According to ML-r²SCAN+rVV10, a-BSe₃ (remark: a learned potential made the glass) has a formation energy per atom of -0.20 eV per atom.

According to ML-r²SCAN+rVV10, 1L MoSi₂N₄ supported on NiTe₂ has a rigid work of separation of 0.29 J/m^2.

According to ML-r²SCAN+rVV10 with HSE06 band edges, a strontium atom occupying a rubidium lattice site in orthorhombic Rb₂AgNbS₄ [Fddd] (remark: further charges may be stable) has a (+/0) defect level above the top of the valence band of 2.37 eV.

According to ML-r²SCAN, monoclinic Lu₂O₂(SO₄) [C2/c] has an effective mass (holes) of 2.67 m₀.

According to ML-r²SCAN+rVV10, rhombohedral Rb₃Bi₃UTe₈ [R3̄m] has an effective mass (holes) of 5.7 m₀.

At the ML-r²SCAN level, triclinic Ca₂LaY₃Zn₇Au₄ [P1] shows an elastic shear modulus of 24.4 GPa.

At the ML-r²SCAN level, trigonal TbAl₇Fe₂₆Co₆ [P3̄m1] shows an ωp of 3.72 eV.

According to ML-r²SCAN with HSE06 band edges, interstitial H in TiSiO4 [F-43m] (remark: further charges may be stable) has a (0/-) defect level above the top of the valence band of 5.00 eV.